Estimates, from a fitted model

# ML-estimated band gap [eV]; ML-estimated melting point [kelvins]; ML-estimated Young's modulus [GPa]
Sm<sub>0.99</sub>Nd<sub>0.01</sub>SI 3.00 1600 36.1
Ce<sub>0.83</sub>Zr<sub>0.17</sub>O<sub>2</sub> 3.13 2700 216
Cd0.98Be0.02Te (F-43m) 1.58 1300 38.2
Li3CaMnP3 0.92 1300 89
Cs<sub>0.6</sub>Tl<sub>0.4</sub>Ta<sub>3</sub>S<sub>2</sub>O<sub>12</sub> 3.82 1300 97
NaY(TeO<sub>3</sub>)<sub>2</sub> 3.88 1200 61
Al<sub>0.21</sub>Fe<sub>1.79</sub>O<sub>3</sub> 2.27 1700 202
HoFe0.6Cr0.4O3 1.89 2100 224
Gd<sub>0.98</sub>Eu<sub>0.02</sub>H<sub>3</sub>O<sub>3</sub> 5.71 960 83
Mg<sub>3</sub>Bi<sub>2</sub>MoO<sub>9</sub> 3.04 1300 103
LiNdO<sub>2</sub> 5.08 1900 136
RbPbCl<sub>2</sub>Br 2.93 720 21.7
Eu<sub>2</sub>SnSi<sub>2</sub>S<sub>6</sub>O 2.27 1300 57
Dy0.75Gd0.25CoSe3 0.49 1400 87
HfS<sub>1.85</sub>Te<sub>0.15</sub> 1.24 1700 62
BaGe<sub>0.08</sub>Si<sub>0.92</sub>P<sub>2</sub>O<sub>8</sub> (C2/m, No. 12) 7.47 1400 133
Ni<sub>3</sub>B<sub>7</sub>ISe<sub>13</sub> 1.30 1100 67
Cs<sub>2</sub>Mn<sub>0.04</sub>Co<sub>0.96</sub>S<sub>2</sub> 2.20 1100 24.1
In0.26Ga1.74O3 4.52 1900 203
NaIrSe<sub>3</sub> 0.91 1100 53
Sr<sub>2</sub>V<sub>2</sub>Te<sub>2</sub>O<sub>11</sub> 3.08 1300 69
MoSO 1.76 1600 156
Sc<sub>0.92</sub>Yb<sub>0.08</sub>O<sub>1.4</sub>H<sub>0.2</sub> 3.21 2200 205
Ag<sub>2</sub>NiF<sub>4</sub> 3.55 930 47.4